Values estimated by a neural network for known or invented materials (not first-principles results).

When Ga3Ge3BAsH16 [Cc] is calculated with ML-HSE06, the predicted band gap is 4.0 eV.
We ran ML-HSE06 on monoclinic Ca2(O2)F4 [Cm] and found that its predicted band gap is 4.7 eV.
We ran ML-HSE06 on LaBi4B3O12 [Pmc21] and found that its predicted band gap is 3.9 eV.
We ran ML-HSE06 on triclinic Ba3P4O13 (barium tetrapolyphosphate) [P-1] and found that its predicted band gap is 7.2 eV.